Estimates for ideal, clean interfaces

We ran ML-predicted r2SCAN+rVV10 on a bcc V(110)/tetragonal AgGaS2(110) junction (remark: this method failed a lab check: work of separation) and found that its W_sep is 3.03 J m⁻².

We ran ML-predicted r2SCAN+rVV10 on a tetragonal Sr4P2O(110)/fergusonite PrNbO4(22-1) junction and found that its W_sep is 0.72 J m⁻².

When an orthorhombic MgGeN2(010)/zinc-blende BeTe(110) junction is calculated with ML-predicted r2SCAN+rVV10, the W_sep is 0.99 J m⁻².

We ran ML-predicted r2SCAN+rVV10 on a rhombohedral B6As(01-12)/hexagonal MoS2(0001) junction and found that its W_sep is 1.13 J m⁻².

We ran ML-predicted r2SCAN+rVV10 on a tetragonal Ta2Si(101)/cubic HfN(100) junction and found that its W_sep is 3.2 J m⁻².

When Im-3m Cs(110) on Fm-3m Au(100) is calculated with ML-predicted r2SCAN+rVV10, the W_sep is 1.22 J m⁻².

When a bcc Mo(100)/cubic Pd13Te3(100) junction is calculated with ML-predicted r2SCAN+rVV10, the W_sep is 4.99 J m⁻².

When a hexagonal Ti(0001)/cubic LaRu2(110) junction is calculated with ML-predicted r2SCAN+rVV10, the W_sep is 4.71 J m⁻².

When a tetragonal TiH2(101)/tetragonal CoPt(100) junction is calculated with ML-predicted r2SCAN+rVV10, the W_sep is 3.93 J m⁻².

When P63/mmc Ti2AlC(0001) on Pm-3m ErMg(110) is calculated with ML-predicted r2SCAN+rVV10, the W_sep is 2.99 J m⁻².

We ran ML-predicted r2SCAN+rVV10 on a hexagonal Co(10-11)/MAX-phase Ti2AlN(0001) junction and found that its W_sep is 5.19 J m⁻².

We ran ML-predicted r2SCAN+rVV10 on a cubic SrN2O6(100)/tetragonal SmSF(001) junction and found that its W_sep is 0.34 J m⁻².

We ran ML-predicted r2SCAN+rVV10 on an orthorhombic BaPd(010)/cubic BaF2(110) junction (remark: this method failed a lab check: work of separation) and found that its W_sep is 0.67 J m⁻².

We ran ML-predicted r2SCAN+rVV10 on R-3m LiCoO2(10-14) on P-42m AgIn5Se8(001) and found that its W_sep is 0.54 J m⁻².

When R-3c LaCuO3(01-12) on Fm-3m LiF(100) is calculated with ML-predicted r2SCAN+rVV10 (remark: this method failed a lab check: work of separation), the W_sep is 0.9 J m⁻².

When a cubic RbI(110)/cubic SrF2(110) junction is calculated with ML-predicted r2SCAN+rVV10, the W_sep is 0.36 J m⁻².

When an orthorhombic Cu2SnTe3(010)/monoclinic SrSiO3(100) junction is calculated with ML-predicted r2SCAN+rVV10 (remark: this method failed a lab check: work of separation), the W_sep is 0.52 J m⁻².

We ran ML-predicted r2SCAN+rVV10 on a cubic FeCo(110)/orthorhombic Ba2ZnSb2(010) junction (remark: this method failed a lab check: work of separation) and found that its W_sep is 1.45 J m⁻².

We ran ML-predicted r2SCAN+rVV10 on Pm-3m CsAu(110) on Ama2 Sr2SnS4(100) and found that its W_sep is 0.61 J m⁻².

When a CsCl-type YbIn(100)/cubic NaCl(110) junction is calculated with ML-predicted r2SCAN+rVV10 (remark: this method failed a lab check: work of separation), the W_sep is 0.63 J m⁻².

We ran ML-predicted r2SCAN+rVV10 on Fm-3m Ag(110) on P63mc AlN(0001)A (remark: this method failed a lab check: work of separation) and found that its W_sep is 1.41 J m⁻².

When a β′-TaRu(101)/TiSi2(021) (Cmcm) junction is calculated with ML-predicted r2SCAN+rVV10, the W_sep is 3.86 J m⁻².

We ran ML-predicted r2SCAN+rVV10 on a tetragonal SnO2(100)/orthorhombic SrSi6N8(010) junction and found that its W_sep is 2.43 J m⁻².

We ran ML-predicted r2SCAN+rVV10 on a B2 TbMg(100)/orthorhombic CaTiO3(010) junction (remark: this method failed a lab check: work of separation) and found that its W_sep is 3.62 J m⁻².